Approximate values from a learned model for materials that may not exist (not simulated directly):

ML-r²SCAN+rVV10 with HSE06 band edges gives the orthorhombic SiS₂(010)/cubic NaCl(100) heterojunction a valence band offset ΔE_v (positive if lower in the substrate) of 0.65 eV.